Estimates, from a fitted model

For each compound: ML-estimated band gap [eV]; ML-estimated thermal conductivity λ [W/mK]; ML-estimated Debye temperature [K]
Pnma GeBaS3: 3.0 1.07 229
Ta0.04Ti0.96N0.5O1.5: 2.1 4.32 640
Gd1.25Sc0.75Se3: 1.1 1.07 245
Ca8B5O15F: 6.6 2.74 512
Cs4Cu3Bi9S5.1Te11.9: 0.30 0.405 150
Rb2Cd2ZnBr8: 4.0 0.437 127
Sr1.95Ba0.05TiO4: 3.5 2.44 505
TmTiSe0.08O2.92: 1.2 2.89 448
LiZnN0.9C0.1: 2.0 6.9 600
Cmcm RbDy1.6Er0.4CuSe4: 1.6 1.13 216
AgY0.8Sm0.2SiS4: 2.9 0.83 276
Bi0.14Sb1.86Se2.73S0.27: 1.1 0.67 176
Cs2Sn0.92Ga0.08I5.97: 1.2 0.401 98.4
Ge2Bi2S3O2: 1.5 1.04 218
NaSbTe0.3Se1.7: 1.1 0.55 184
LaAs0.96Sb0.04: 0.40 2.52 263